Estimates, from a fitted model

Columns: ML-estimated E_g^dir [eV]; ML-estimated thermal conductivity [W m⁻¹ K⁻¹]; ML-estimated formation enthalpy [eV/atom]; ML-estimated highest phonon frequency [cm⁻¹]; ML-estimated modulus of compression [GPa]
CsMgSb: 1.4, 2.25, -0.69, 250, 19.9
Ba0.28Sr0.72TiO3: 3.7, 4.38, -3.5, 670, 152
Cd3Te2Cl2: 3.0, 0.64, -0.8, 230, 30.1
LaGaN2: 3.3, 5.8, -1.1, 690, 139
Al1.02In1.96Ga1.02P3.4As0.6: 2.2, 6.0, -0.48, 420, 76
Pb0.85Sn0.15Cl2 (space group R-3m): 4.6, 0.480, -1.2, 240, 30.5